Predictions of a model fitted to DFT

When Na<sub>3</sub>Al(VO<sub>4</sub>)<sub>2</sub> (space group #12) is calculated with ML-r2SCAN + spin-orbit coupling, the valence-band spin-splitting strength α<sub>v</sub> is 0.000 eV Å. We ran ML-DFT-r2SCAN on Cu3Al5Hf4O11N5 (space group I-42m) and found that its density ρ is 7.2 g cm⁻³.